Estimated by a model fitted to DFT

{"formula": "Si", "case": "N–Zn defect pair (N_{i}–Zn_{Si})", "xc": "estimated DFT-HSE06", "binding energy (positive if they attract) (Zn_Si(-1) + N_i(0) → Zn_Si–N_i(-1)) [eV]": 1.57}
{"formula": "4H-SiC", "case": "Au–As defect pair (Au_{C}–As_{C})", "xc": "surrogate DFT-HSE06", "binding energy (positive if they attract) (As_C(+1) + Au_C(0) → As_C–Au_C(+1)) [eV]": 0.21}
{"formula": "α-BeO", "case": "O–Hf defect pair (O_{i}–Hf_{Be})", "xc": "ML-DFT-HSE06", "binding energy (positive if they attract) (Hf_Be(0) + O_i(-2) → Hf_Be–O_i(-2)) [eV]": 2.58}
{"formula": "β-Si3N4", "sg": "P63/m", "case": "Ba on Si's site next to Si on N's site", "xc": "ML-DFT-HSE06", "binding energy (positive if they attract) (between neutral defects) [eV]": 5.11}
{"formula": "zinc-blende InP", "sg": "F-43m", "case": "O on P's site next to a vacancy of In", "xc": "surrogate DFT-HSE06", "binding energy (positive if they attract) (Fermi level at the conduction band's bottom) [eV]": 1.75}
{"formula": "zincblende ZnS", "sg": "F-43m, #216", "case": "Ta–Si defect pair (Ta_{Zn}–Si_{Zn})", "xc": "estimated DFT-HSE06", "binding energy (positive if they attract) (between neutral defects) [eV]": 0.5}
{"formula": "fluorite CaF2", "case": "Si–Si defect pair (Si_{Ca}–Si_{Ca})", "xc": "ML-predicted DFT-HSE06", "binding energy (positive if they attract) (Si_Ca(0) + Si_Ca(+2) → Si_Ca–Si_Ca(+2)) [eV]": 1.95}
{"formula": "monoclinic HfO2", "case": "Na–Ni defect pair (Na_{i}–Ni_{Hf})", "xc": "surrogate DFT-HSE06", "binding energy (positive if they attract) (Ni_Hf(-3) + Na_i(+1) → Ni_Hf–Na_i(-2)) [eV]": 1.66}
{"formula": "alpha-quartz SiO2", "sg": "P3221, #154", "case": "N–Ga defect pair (N_{i}–Ga_{Si})", "xc": "ML-DFT-HSE06", "binding energy (positive if they attract) (Ga_Si(-1) + N_i(-1) → Ga_Si–N_i(-2)) [eV]": -1.19}
{"formula": "cassiterite (SnO2)", "case": "Zr–Zr defect pair (Zr_{Sn}–Zr_{Sn})", "xc": "ML-DFT-HSE06", "binding energy (positive if they attract) (Zr_Sn(0) + Zr_Sn(+1) → Zr_Sn–Zr_Sn(+1)) [eV]": 0.35}
{"formula": "α-Al2O3", "case": "C–B defect pair (C_{O}–B_{Al})", "xc": "ML-DFT-HSE06", "binding energy (positive if they attract) (between neutral defects) [eV]": 1.29}
{"formula": "α-quartz GeO2", "sg": "P3121", "case": "I on O's site next to Ti on Ge's site", "xc": "estimated DFT-HSE06", "binding energy (positive if they attract) (I_O(+1) + Ti_Ge(0) → I_O–Ti_Ge(+1)) [eV]": 0.41}
{"formula": "AlN", "case": "vacancy–Si defect pair (V_{Al}–Si_{N})", "xc": "surrogate DFT-HSE06", "binding energy (positive if they attract) (Fermi level at the conduction band's bottom) [eV]": -0.37}
{"formula": "HfZrO4", "sg": "Pc, #7", "case": "vacancy–Sc defect pair (V_{Hf}–Sc_{Hf}), ordered alloy", "xc": "ML-predicted DFT-HSE06", "binding energy (positive if they attract) (between neutral defects) [eV]": 0.74}
{"formula": "monoclinic Ga2O3", "case": "Sn–P defect pair (Sn_{Ga}–P_{O})", "xc": "ML-estimated DFT-HSE06", "binding energy (positive if they attract) (P_O(-1) + Sn_Ga(+1) → P_O–Sn_Ga(0)) [eV]": 0.66}
{"formula": "GaN", "case": "C–Al defect pair (C_{i}–Al_{Ga})", "xc": "ML-DFT-HSE06", "binding energy (positive if they attract) (Fermi level at the conduction band's bottom) [eV]": 0.25}